Output of a DFT surrogate.

| formula | method | remark | work of separation per unit area [J/m²] |
|---|---|---|---|
| LaSe(100) on a monoclinic ZrO2(11-1) substrate | ML-r2SCAN+rVV10 | this method failed a lab check | 1.0 |